Estimates for ideal, clean interfaces

crystal  functional  remark  work of separation [J/m²]
ZrSi₂(001)/Re(101̄0)  surrogate r2SCAN+rVV10  -  3.97
cubic TaN(100)/SrGa₄(103)  surrogate r2SCAN+rVV10  -  1.34
P6/mmm NbAu2(10-10) on Pn-3m SiC2N4(111)  surrogate r2SCAN+rVV10  this method failed a lab check: work of separation  2.05
NbIr₃(111)/NaCl(100)  surrogate r2SCAN+rVV10  this method failed a lab check: work of separation  0.47